ML-DFT (PBEsol) predicts that Y₇Co₇Sb₇P₂₅ (Fm3̄m) has a room-temperature resistivity of 86 uOhm cm.
ML-DFT (r2SCAN) gives a NbIr₃/BAs(001) stack an areal energy density of the interface of 1.54 J/m2.